{"compound": "hexagonal AlTi4N3(0001) on a hexagonal MgMoN2(10-12) substrate", "method": "ML-r²SCAN+rVV10", "remark": "this method failed a lab check", "work of separation W_sep [J m-2]": 4.34}
{"compound": "hexagonal Ru(0001) on a hexagonal YCo5(0001) substrate", "method": "ML-r²SCAN+rVV10", "remark": "this method failed a lab check", "work of separation W_sep [J m-2]": 5.12}